Machine-learned estimates follow: all values approximate what the named method would give, and none is a calculation or measurement. Some random noise has been added.

Turning to the Sn-on-Si substitution at the interface of SiGe(001) with an overlayer of VGe2 (remark: an idealized interface), the ML-estimated r2SCAN segregation energy (minimum dopant energy over interface sites minus its energy within the semiconductor) amounts to -0.1 eV.
[ML-estimated r2SCAN] The segregation energy (dopant energy at the best interface site minus that inside the semiconductor) for a single Cl interstitial placed at the Y2In-on-Si(111) interface (remark: an idealized interface) is -4.5 eV.
For the Y (hcp)/Ge(111) interface with substitutional Te (remark: an idealized interface), the ML-estimated r2SCAN interfacial segregation energy is -3.09 eV.
At the ML-estimated r2SCAN level, the segregation energy (best interface site versus semiconductor bulk, negative values favour pile-up) for an interface between Ni3B (relaxed from COD 8102955) and Si(110) containing Sb at a site normally held by Si (remark: an idealized interface) is -0.8 eV.
With ML-estimated r2SCAN, the interface segregation energy (referenced to the dopant inside the semiconductor, negative if the best interface site attracts it) for In substituting for Ge at the Ge(001) face beneath a layer of CoSi (FeSi type) (remark: an idealized interface) is about -1.5 eV.
When the Au interstitial at the plane of contact between amorphous SiO2 and Si(001) (remark: an idealized interface; a learned potential made the glass) is treated with ML-estimated r2SCAN, the segregation energy per dopant atom is -0.7 eV.
Note on interstitial Al placed at the Er-on-Si(110) interface (remark: an idealized interface): interface segregation energy (referenced to the dopant inside the semiconductor, negative if the best interface site attracts it) with ML-estimated r2SCAN is about -3.01 eV.
Result for the Ga-on-Ge substitution at the interface of amorphous Ti0.8Zr0.2O2 on Ge(001) (remark: an idealized interface; a learned potential made the glass), ML-estimated r2SCAN level, segregation energy (minimum dopant energy over interface sites minus its energy within the semiconductor): -0.45 eV.
For Se on a host lattice site at the interface between ErSi and Si(110) (remark: an idealized interface), the segregation energy (minimum dopant energy over interface sites minus its energy within the semiconductor) at the ML-estimated r2SCAN level of theory is -2.3 eV.
Checked the ML-estimated r2SCAN interfacial dopant segregation energy for an extra Mn atom between lattice sites at the interface between VH2 (relaxed from COD 1538936) and Si(001) (remark: an idealized interface) and got -2.80 eV.
